A machine-learned model estimated all of the following values to approximate the stated functional; they are not calculations or measurements. Some random noise has been added.

For reference, the estimated HSE06 binding energy (drop in energy from two distant neutral defects to one neutral pair) for the nearest-neighbour pair of one Zr atom in an interstitial position and one Te atom in place of a host Se atom in ZnSe (F-43m) is 0.5 eV.
Next is an interstitial Zr atom paired with substitutional P on the B site at nearest-neighbour distance in bulk hexagonal BN, where estimated HSE06 puts the binding energy (neutral pair relative to its separate neutral parts, positive if bound) at about 2.61 eV.
Estimated HSE06 pairwise binding energy for one Bi atom in place of a host O atom and the Cr-on-Cu substitution on neighbouring sites in Cu2O (Pn-3m) (remark: all defects neutral): 1.42 eV.
Turning to substitutional Ti on the Zn site with the V_Zn defect as its nearest neighbour in ZnSe (F-43m), the estimated HSE06 neutral-state binding energy amounts to 3.3 eV.
[estimated HSE06] The pair binding energy (energy of the isolated neutral defects minus that of the neutral pair) for the H interstitial next to an extra O atom between lattice sites in zinc-blende ZnTe is about 2.9 eV.
In this work, the neutral-pair binding energy (positive when the pair is more stable than its separate neutral parts) for zinc-blende ZnSe with the Fe_i defect sitting right next to an interstitial W atom at the estimated HSE06 level is 2.22 eV.
Property: neutral-state binding energy; system: B on the Mg sublattice and a vacancy on the Mg sublattice side by side in rock-salt MgO; estimated HSE06 value: 5.2 eV.
The defect binding energy (pair and separate parts all uncharged, positive means bound) for GaP containing Sb at a site normally held by P and the P monovacancy as nearest neighbours, according to estimated HSE06, is about 1.0 eV.
